Approximate values from a learned model:

With ML-DFT-r2SCAN, we obtain for the (0001) surface of LiFe6P4 [P-6m2] a surface energy of 1.51 J/m^2.
With ML-HSE06+SOC, we obtain for the InAs/In0.6875Al0.3125As0.75Sb0.25 heterojunction on a (001) InP substrate (remark: this method failed a lab check) a barrier height for electrons going from InAs to In0.6875Al0.3125As0.75Sb0.25 of 0.51 eV.
Calculations on a dilute Y impurity in bcc chromium with ML-DFT-r2SCAN yield a solution enthalpy referenced to the pure solute element of 3.23 eV.
Calculations on Li7Mg7Be9AlP14 [C2/c] with ML-GW (G₀W₀@r2SCAN) yield a predicted VBM–CBM gap of 2.29 eV.
With ML-r2SCAN+rVV10, we obtain for Pnma LaAsTe(100) on P63/mmc CrSb(0001), fit 3 (remark: this method failed a lab check) a W_sep of 1.62 J/m^2.
Calculations on the Ni(OH)2 bilayer with ML-r2SCAN+rVV10 (remark: this method failed a lab check) yield a work of separation W_sep of 0.643 J/m^2.
With ML-DFT-r2SCAN, we obtain for the Ba–Li antisite pair in hexagonal BaLi2 [P63/m] (charge: 0) a total energy change on exchanging the positions of two nearby atoms of 1.17 eV.
With ML-DFT-r2SCAN, we obtain for a (11-20)-oriented surface of rhombohedral Y3AuZn8 [R3m] a surface energy of 1.24 J/m^2.